intermetallic Ir5Li2 in C2/c, (110)-oriented surface by ML-r2SCAN → surface energy 1.98 J/m2
silver indium iodide AgInI4 in P21/c, (021)-oriented surface by ML-r2SCAN+rVV10 → surface energy 0.17 J/m2
Y2Ir3Si5 in Ibam, (101) surface by ML-r2SCAN → surface energy 1.57 J/m2
SrNbZn4In3Ga3 in P-4m2, (110)-oriented surface by ML-r2SCAN → surface energy 0.89 J/m2
intermetallic PdCo2 in P4/mmm, (102)-oriented surface by ML-r2SCAN → surface energy 1.98 J/m2
Pt2CoZn4 in Cmmm, (010) surface by ML-r2SCAN → surface energy 1.25 J/m2
Y4AlGe in I422, (111) surface by ML-r2SCAN → surface energy 1.14 J/m2
KTbGeTe4 in P21, (100)-oriented surface by ML-r2SCAN → surface energy 0.17 J/m2
niobium rubidium sulfide Nb3Rb3S in P63/m, (21-30)-oriented surface by ML-r2SCAN+rVV10 → surface energy 0.26 J/m2
bismuth zirconium tin oxide Bi2ZrSnO7 in P41, (110)-oriented surface by ML-r2SCAN → surface energy 0.92 J/m2
palladium indium antimonide Pd8In2Sb in P4/mmm, (113)-oriented surface by ML-r2SCAN → surface energy 1.29 J/m2
Ge6GaSi in P-6m2, (10-10)-oriented surface by ML-r2SCAN → surface energy 0.93 J/m2
intermetallic In2Au3 in P4/m, (121)-oriented surface by ML-r2SCAN → surface energy 0.53 J/m2
La2MnO4 in P42/ncm, (100) surface by ML-r2SCAN → surface energy 0.91 J/m2
BSBr in Pca21, (100) surface by ML-r2SCAN+rVV10 → surface energy 0.16 J/m2
Sr7Ge3N2 in Cmmm, (110)-oriented surface by ML-r2SCAN → surface energy 0.61 J/m2